{"compound": "CaSiP2O8", "space_group": "P-3", "system": "vacant O site (VO)", "method": "ML-HSE06", "remark": "further charges may be stable", "(+1/0) level relative to the valence band maximum [eV]": 2.60}